Estimates, from a fitted model

Columns: ML-estimated static relative permittivity; ML-estimated compression modulus [GPa]; ML-estimated band gap [eV]; ML-estimated enthalpy of formation from the elements [eV/atom]; ML-estimated mean atomic volume [Å³ per atom]
SbBr5: 6.0 7.8 2.19 -0.47 36.6
As0.75P0.25I3: 9.6 9.6 2.14 -0.13 40.3
ZnSiSb2: 14.1 59 1.18 -0.06 27.0
SrNi(GeO3)2: 9.1 109 3.70 -2.16 12.51
Sr2NdNbO6: 30.7 131 3.88 -3.34 14.60
Li3ErMg2Ta2O10: 16.2 120 4.87 -3.07 10.94
Gd2MnEuO6: 18.8 158 1.93 -3.31 12.95
TiCO3 (#167): 21.0 87 2.69 -2.29 10.57